{"formula": "P-6m2 LiPd (10-10) grown on Fm-3m Cu (100), fit 4", "xc": "ML-r²SCAN+rVV10", "remark": "this method failed a lab check", "separation work [J/m^2]": 3.10}
{"formula": "La3GeSe2", "sg": "Immm", "xc": "ML-r²SCAN+rVV10", "estimated band gap [eV]": 0.00}
{"formula": "SiO2–HfO2 glass (90 mol% SiO2, 10 mol% HfO2)", "xc": "ML-r²SCAN with HSE06's shift", "remark": "a learned potential made the glass; this method failed a lab check", "estimated Tauc gap [eV]": 6.72}
{"formula": "Ti4P3/F-terminated diamond (100) interface", "xc": "ML-r²SCAN with HSE06 band edges", "remark": "this method failed a lab check", "n-type SBH [eV]": 0.64}
{"formula": "Ge52Te17Se31 glass (at.%)", "xc": "ML-DFT-r2SCAN", "remark": "a learned potential made the glass", "static dielectric constant ε0": 25.2}
{"formula": "NiSmZn", "sg": "P-62m", "xc": "ML-r²SCAN+D4", "remark": "4f levels left out", "estimated band gap [eV]": 0.00}
{"formula": "bismuth sulfide", "sg": "R-3m", "case": "sulfur diffusion via vacancies, ion charge: -2, path: the easiest", "xc": "ML-r²SCAN+rVV10 on a learned potential's paths", "migration barrier [eV]": 1.01}
{"formula": "Na (110)/δ-MoN-type MoN (10−10) interface", "xc": "ML-r²SCAN+rVV10", "remark": "this method failed a lab check", "ideal work of separation (W_sep) [J/m^2]": 1.27}